Q: What does ML-r2SCAN+rVV10 with HSE06 band edges give for Pm-3m Ti3AlN(100) on Fm-3m SrS(100) (remark: this method failed a lab check)?
A: The n-type barrier height is 0.40 eV.